Machine-learning estimates, not calculations

{"compound": "Fm-3m TbAs(100) on I4/mcm Ta2B(101)", "method": "surrogate r2SCAN+rVV10", "interfacial work of separation [J/m^2]": 2.5}
{"compound": "Im-3m Na(110) on P6/mmm SrPd5(10-10)", "method": "surrogate r2SCAN+rVV10", "interfacial work of separation [J/m^2]": 2.2}
{"compound": "hexagonal Sr(0001) on hexagonal ZnS(0001)B", "method": "surrogate r2SCAN+rVV10", "remark": "this method failed a lab check: work of separation", "interfacial work of separation [J/m^2]": 1.7}
{"compound": "P4/mbm V3B2(110) on P63mc CdSe(10-10)", "method": "surrogate r2SCAN+rVV10", "remark": "this method failed a lab check: work of separation", "interfacial work of separation [J/m^2]": 2.4}
{"compound": "P63/mmc Hf(10-11) on Fm-3m Au(100)", "method": "surrogate r2SCAN+rVV10", "interfacial work of separation [J/m^2]": 4.2}
{"compound": "monoclinic V2O5(001) on cubic BAs(110)", "method": "surrogate r2SCAN+rVV10", "interfacial work of separation [J/m^2]": 0.8}
{"compound": "tetragonal Mo2N(001) on cubic Li(110)", "method": "surrogate r2SCAN+rVV10", "interfacial work of separation [J/m^2]": 2.1}
{"compound": "orthorhombic FeAl3Si2(001) on cubic LiTl(111)", "method": "surrogate r2SCAN+rVV10", "interfacial work of separation [J/m^2]": 1.8}
{"compound": "hexagonal PdTe(0001) on cubic Mo(110)", "method": "surrogate r2SCAN+rVV10", "interfacial work of separation [J/m^2]": 3.3}
{"compound": "tetragonal TaO2(100) on orthorhombic RuGa2(111)", "method": "surrogate r2SCAN+rVV10", "remark": "this method failed a lab check: work of separation", "interfacial work of separation [J/m^2]": 1.7}
{"compound": "orthorhombic VB(010) on hexagonal Pm(0001)", "method": "surrogate r2SCAN+rVV10", "interfacial work of separation [J/m^2]": 3.5}
{"compound": "tetragonal CsAgO(101) on hexagonal WSe2(0001)", "method": "surrogate r2SCAN+rVV10", "interfacial work of separation [J/m^2]": 0.2}
{"compound": "cubic ThN(100) on cubic CdTe(110)", "method": "surrogate r2SCAN+rVV10", "remark": "this method failed a lab check: work of separation", "interfacial work of separation [J/m^2]": 1.1}
{"compound": "cubic Au(111) on cubic Ba3SnO(110)", "method": "surrogate r2SCAN+rVV10", "interfacial work of separation [J/m^2]": 1.3}
{"compound": "Al3Sc(111) in contact with La2O3(0001)", "method": "surrogate r2SCAN+rVV10", "remark": "this method failed a lab check: a work of adhesion's change between two substrates", "interfacial work of separation [J/m^2]": 1.2}
{"compound": "orthorhombic YGe(010) on orthorhombic Cu2SnTe3(010)", "method": "surrogate r2SCAN+rVV10", "interfacial work of separation [J/m^2]": 1.4}